Q: What does ML-r2SCAN give for La₂Ni₄P₃Sc in P4̄m2?
A: The optical reflectivity R at 550 nm is 44 %.

Task: estimate the ML-r2SCAN result for Ga₃Pd₂Sr in Cmcm.
Answer: optical reflectivity R at 550 nm 54 %

Task: estimate the ML-r2SCAN result for Ba₄Cu₃IrSn₈ in P31m.
Answer: optical reflectivity R at 550 nm 47 %

Task: estimate the ML-r2SCAN result for Al₂PdZn₃ in Amm2.
Answer: optical reflectivity R at 550 nm 68 %

Q: What does ML-r2SCAN+rVV10 give for Au₈Mo₆Y in R3̄?
A: The optical reflectivity R at 550 nm is 57 %.

Task: estimate the ML-r2SCAN result for AlAu₃Mg₃Zn₂ in P6̄2m.
Answer: optical reflectivity R at 550 nm 77 %

Task: estimate the ML-r2SCAN result for Cd₂Cu₂Sr in P3̄m1.
Answer: optical reflectivity R at 550 nm 71 %

Task: estimate the ML-r2SCAN+U result for Cr₃Mn₂O₁₀ in P4₂/mnm.
Answer: optical reflectivity R at 550 nm 21 %

Task: estimate the ML-r2SCAN result for La6As5Mg in Immm.
Answer: optical reflectivity R at 550 nm 32 %

Task: estimate the ML-r2SCAN result for AgCr₂Y₂ in C2/m.
Answer: optical reflectivity R at 550 nm 50 %

Q: What does ML-r2SCAN give for AgInMgZn in F4̄3m?
A: The optical reflectivity R at 550 nm is 81 %.

Task: estimate the ML-r2SCAN result for NiSc₂Si₃ in P6̄2m.
Answer: optical reflectivity R at 550 nm 51 %

Task: estimate the ML-r2SCAN result for Au₅InTi in P4/mmm.
Answer: optical reflectivity R at 550 nm 59 %

Q: What does ML-r2SCAN give for AuBaSn₂ in C2/c?
A: The optical reflectivity R at 550 nm is 52 %.

Q: What does ML-r2SCAN give for Ag₆Pd₅Rh in Cmmm?
A: The optical reflectivity R at 550 nm is 60 %.

Q: What does ML-r2SCAN+rVV10 give for YPtSb (yttrium platinum antimonide) in P3m1?
A: The optical reflectivity R at 550 nm is 44 %.